# Learned estimates of DFT results (not calculations)

Crystal	Space group	Method	Phonon zero-point energy E_ZP [meV/atom]
YGe3N5	P2_12_12_1	ML-r2SCAN	80
Sr2Ni2O3	C2/m	ML-r2SCAN	50
Mg2GeBr6	P-1	ML-r2SCAN	24
Ag6AsSeCl2F7	C2/m	ML-r2SCAN+rVV10	36